Neural-network predictions for real and hypothetical materials (not simulated directly):

formula, symmetry, functional, imaginary relative permittivity (2nk) at 633 nm
Hf2Sc2GeAsRh2, "I4mm, No. 107", ML-r²SCAN, 15
Zn14YCu, "Amm2, No. 38", ML-r²SCAN, 34
Co8Ga, I4/mmm, ML-r²SCAN, 21
Tm3Al4, "Cmcm, No. 63", ML-r²SCAN, 18
ScRh3BV, "Cmcm, No. 63", ML-r²SCAN, 27
Ca3CuSn2, Cmmm, ML-r²SCAN, 12
Ti2AgGe, "P21/m, No. 11", ML-r²SCAN, 18
Mg3PdAu3, "Imm2, No. 44", ML-r²SCAN, 10